Machine-learning estimates, not calculations

| formula | method | W_sep [J/m^2] |
|---|---|---|
| Nb₃Sn(110) grown on Mo₃B₂(110) | ML-r2SCAN+rVV10 | 6.24 |
| Fm-3m DyH2(110) on P-31c Ti6O(0001) | ML-r2SCAN+rVV10 | 2.2 |
| VP(101̄0) grown on Ti₂C(100) | ML-r2SCAN+rVV10 | 2.63 |
| Fm-3m BaS(100) on Fm-3m Rb2S(110) | ML-r2SCAN+rVV10 | 0.38 |